# A fitted model's guesses for materials that may not exist (not simulated directly)

When Ca8Ga2As2Se7 [P-3m1] is calculated with ML-HSE06, the estimated band gap is 0.99 eV.
When Y4C2Cl5 [Immm] is calculated with ML-r2SCAN, the bulk modulus is 41.8 GPa.